# Machine-learning estimates for known or invented materials (not simulated directly)

ML-PBEsol run on cubic Pt4Zn3Al (space group Im-3m, no. 229) finished: electron-phonon resistivity at 300 K = 5.9 micro-ohm cm
ML-r2SCAN run on Sr2CaGe2N2 (space group P21/m) finished: electron-phonon resistivity at 300 K = 32.9 micro-ohm cm
ML-PBEsol + SOC run on tetragonal CaYPt2 (space group P4/mmm, no. 123) finished: electron-phonon resistivity at 300 K = 7.9 micro-ohm cm
ML-r2SCAN run on YCoGa6 (space group P4/mmm) finished: electron-phonon resistivity at 300 K = 20.3 micro-ohm cm